crystal, space group, functional, cohesive energy Ec [eV/atom]
GdAlTiO5, "Cmc21, No. 36", ML-r2SCAN meta-GGA, 6.84
MnAl11Ga4Ir4RhW11, "P-43m, No. 215", ML-r2SCAN meta-GGA, 5.85
Tm2O3, Ama2, ML-r2SCAN meta-GGA, 7.29
Mg2NiSb2O8, "C2/c, No. 15", ML-r2SCAN meta-GGA, 4.74